According to ML-r2SCAN meta-GGA, hexagonal Al3 B2 Sn1 [P6$_{3}$/mmc] has an elastic constant (C12) of 74 GPa.
According to ML-r2SCAN meta-GGA, ZnFe2Rh [P4/mmm] has an elastic constant (C12) of 155 GPa.
According to ML-r2SCAN meta-GGA, tetragonal Mn2 Pr1 Sr2 [P4/mbm] has an elastic constant (C12) of 17 GPa.
At the ML-r2SCAN+rVV10 level, triclinic Au1 S4 Sb1 [P-1] shows an elastic constant (C12) of 10 GPa.
According to ML-r2SCAN+rVV10, rhombohedral Mo6 S8 Tm1 [R-3] has an elastic constant (C12) of 57 GPa.
At the ML-r2SCAN meta-GGA level, tetragonal Bi4 Pt2 Rh1 [P4$_{2}$/mmc] shows an elastic constant (C12) of 84 GPa.
At the ML-r2SCAN meta-GGA level, tetragonal Co1 Zn8 [I4/mmm] shows an elastic constant (C12) of 71 GPa.
According to ML-r2SCAN+U, RaCaP2O7 [P-1] has an elastic constant (C12) of 37 GPa.
At the ML-r2SCAN+rVV10 and r2SCAN level, cubic Br2 Hg3 Se2 [I2$_{1}$3] shows an elastic constant (C12) of 23 GPa.
At the ML-r2SCAN meta-GGA level, orthorhombic Ag3 Ir2 Nb3 Ni1 [Pmmm] shows an elastic constant (C12) of 150 GPa.
At the ML-r2SCAN meta-GGA level, tetragonal Ce1 Fe1 Ge1 [P4/nmm] shows an elastic constant (C12) of 45 GPa.
According to ML-r2SCAN meta-GGA, tetragonal Pt3 Sc1 W2 [P4/mmm] has an elastic constant (C12) of 103 GPa.
At the ML-r2SCAN meta-GGA level, monoclinic Ge1 Ir1 O3 [Pm] shows an elastic constant (C12) of 95 GPa.
At the ML-r2SCAN meta-GGA level, orthorhombic Cd7 Co1 Cu1 Pd1 Tb2 [Amm2] shows an elastic constant (C12) of 61 GPa.
According to ML-r2SCAN meta-GGA, orthorhombic Ag5 Ca6 Pt1 [Immm] has an elastic constant (C12) of 33 GPa.
According to ML-r2SCAN meta-GGA, In3Ni4SnGe4 [Immm] has an elastic constant (C12) of 78 GPa.
At the ML-r2SCAN meta-GGA level, monoclinic Cr1 Ga1 Mn2 Rh2 Sn2 [P2/m] shows an elastic constant (C12) of 84 GPa.
At the ML-r2SCAN meta-GGA level, orthorhombic Ni1 Rh1 Ru1 [Imm2] shows an elastic constant (C12) of 206 GPa.
At the ML-r2SCAN meta-GGA level, tetragonal As2 Br6 S10 Sb3 Y9 [I4/mmm] shows an elastic constant (C12) of 39 GPa.
At the ML-r2SCAN+rVV10 level, MoNb2Ga6 [P-1] shows an elastic constant (C12) of 102 GPa.
At the ML-r2SCAN+rVV10 level, orthorhombic Al4 Ge4 O3 S9 [Pmmm] shows an elastic constant (C12) of 34 GPa.
At the ML-r2SCAN+rVV10 level, orthorhombic Pd3 Se4 Tl2 [Fmmm] shows an elastic constant (C12) of 30 GPa.
At the ML-r2SCAN meta-GGA level, orthorhombic Ca2 Ge2 Pt1 Zr1 [Pnma] shows an elastic constant (C12) of 48 GPa.
At the ML-r2SCAN meta-GGA level, Ba6SrCaS4 [Immm] shows an elastic constant (C12) of 13 GPa.
According to ML-r2SCAN meta-GGA, orthorhombic Cr1 Rh2 [Immm] has an elastic constant (C12) of 143 GPa.
According to ML-r2SCAN+rVV10, triclinic As2 Li24 O4 Se15 [P1] has an elastic constant (C12) of 23 GPa.
At the ML-r2SCAN meta-GGA level, tetragonal ordered In$_{0.5}$Al$_{0.5}$Ag [P4/mmm] shows an elastic constant (C12) of 77 GPa.
At the ML-r2SCAN meta-GGA level, tetragonal Al5 Mg4 [I4/mmm] shows an elastic constant (C12) of 37 GPa.
According to ML-r2SCAN meta-GGA, hexagonal Ca1 Cd2 O12 S3 [P6$_{3}$/m] has an elastic constant (C12) of 33 GPa.
According to ML-r2SCAN meta-GGA, cubic Al1 Au4 In4 Sr4 Zn7 [F-43m] has an elastic constant (C12) of 45 GPa.
According to ML-r2SCAN meta-GGA, Ho3Pt2Ga9 [F222] has an elastic constant (C12) of 66 GPa.
At the ML-r2SCAN+rVV10 level, tetragonal S1 Te1 Y1 [I4/mmm] shows an elastic constant (C12) of 51 GPa.